Neither calculated nor measured, every value below is a machine-learned model's estimate of what the named method would find. Some random noise has been added.

Using ML-predicted r2SCAN, we find that the relaxed work of adhesion for the Rh(001)-on-HfO2(001) (tetragonal zirconia structure) interface carrying B at 7.9 atoms per nm² (remark: not checked against measurements) is about 1.1 J/m2.
The ML-predicted r2SCAN+rVV10 result for the interfacial work of separation (both surfaces relaxed, impurity retained by the one that binds it more strongly) of an interface holding an amount of Cl equivalent to 0.25 ML between Pt3Sn(111) and AlF3(01-12) (rhombohedral trifluoride structure) (remark: this method failed a lab check: a work of adhesion's change between two substrates) is 0.7 J/m2.
[ML-predicted r2SCAN] The segregation energy (final minus initial energy as the dopant leaves the semiconductor interior for the best interface site) for Te at a site normally held by Si sitting between the Fe3Si film and the Si(111) surface (remark: an idealized interface) is -1.79 eV.
In this work, the binding energy (neutral pair relative to its separate neutral parts, positive if bound) for C on the Ce sublattice adjacent to one C atom in place of a host O atom in CeO2 at the ML-predicted HSE06 level is 4.18 eV.
The ML-predicted HSE06 number for the pair binding energy (energy of the isolated neutral defects minus that of the neutral pair) of the 1NN complex of one Co atom in an interstitial position with an extra O atom between lattice sites in SiGe is 0.3 eV.
